{"compound": "MoTc2Ge", "space_group": "P42/mmc", "method": "ML-r2SCAN", "formation energy [eV per atom]": 0.0}
{"compound": "hexagonal Cu3Cr9S16", "space_group": "P63mc", "method": "ML-r2SCAN", "formation energy [eV per atom]": -0.9}
{"compound": "tetragonal Ba4Mg4Bi3As", "space_group": "I4/mmm", "method": "ML-r2SCAN+rVV10", "formation energy [eV per atom]": -0.9}
{"compound": "orthorhombic Sr3TeS2", "space_group": "Immm", "method": "ML-r2SCAN+rVV10", "formation energy [eV per atom]": -2.3}
{"compound": "monoclinic AcSbTe3", "space_group": "P21/c", "method": "ML-r2SCANh", "formation energy [eV per atom]": -1.0}
{"compound": "rhombohedral Mn2GaCr3Se8", "space_group": "R-3m", "method": "ML-r2SCAN", "formation energy [eV per atom]": -0.9}
{"compound": "tetragonal Sc4Ir3In", "space_group": "P4/mmm", "method": "ML-r2SCAN", "formation energy [eV per atom]": -0.9}
{"compound": "monoclinic Cs2ZnFe2(AsO3)2(OH)2", "space_group": "C2/m", "method": "ML-r2SCAN+U", "formation energy [eV per atom]": -1.5}
{"compound": "La7PtCl12", "space_group": "R-3", "method": "ML-r2SCAN+rVV10", "formation energy [eV per atom]": -2.4}
{"compound": "monoclinic FeNi2Ge2", "space_group": "Cm", "method": "ML-r2SCAN", "formation energy [eV per atom]": -0.1}
{"compound": "trigonal Pt3Bi4La2", "space_group": "P31m", "method": "ML-r2SCAN+D4", "formation energy [eV per atom]": -0.8}
{"compound": "Ti3V8Co9Mo4", "space_group": "P-3m1", "method": "ML-r2SCAN+rVV10", "formation energy [eV per atom]": -0.2}
{"compound": "tetragonal Ca2Pd6As2Ir3", "space_group": "I4/mmm", "method": "ML-r2SCAN", "formation energy [eV per atom]": -0.5}
{"compound": "orthorhombic SrZr2NpN5", "space_group": "Immm", "method": "ML-r2SCAN", "formation energy [eV per atom]": -1.6}
{"compound": "V8O15", "space_group": "P-1", "method": "ML-r2SCAN+U", "formation energy [eV per atom]": -2.5}
{"compound": "orthorhombic Ba6Zn12InGa2As9", "space_group": "Fdd2", "method": "ML-r2SCAN", "formation energy [eV per atom]": -0.7}